Approximate values: calculated results with some random noise added.

As for HfS₂ monolayer/Mo(111), the work of adhesion W_adh for rigid separation with approximate r2SCAN+rVV10 comes out at about 2.14 J m⁻².
Within approximate r2SCAN+rVV10, the work of adhesion W_adh for rigid separation for monolayer GaTe on HfSiS comes to about 0.3 J m⁻².
For a crystalline CuW/a-HfSiO₄ gate stack, with 7 interfacial O atoms per nm² (remark: a learned potential made the glass), we find the approximate r²SCAN work of adhesion Wad for rigid separation to be 1.40 J m⁻².
Method: approximate r²SCAN; property: work of adhesion Wad for rigid separation; structure: a CoPb/a-ZrO₂ gate stack (remark: a learned potential made the glass); value: about 0.11 J m⁻².
Entry for Lu on amorphous HfO2 (remark: a learned potential made the glass): approximate r²SCAN work of adhesion Wad for rigid separation = 4.05 J m⁻².
Using approximate r²SCAN, we find that the work of adhesion Wad for rigid separation for largely disordered BeMo on amorphous HfO2 with 4.5 O/nm² between them (remark: a learned potential made the glass) is about 2.4 J m⁻².
For MoTe₂ monolayer/MoSi₂(110), the work of adhesion W_adh for rigid separation at the approximate r2SCAN+rVV10 level of theory is about 0.75 J m⁻².
With approximate r²SCAN, the work of adhesion Wad for rigid separation for a crystalline HfWN₂/a-ZrO₂ gate stack, with 2 interfacial O atoms per nm² (remark: a learned potential made the glass) is 4.60 J m⁻².
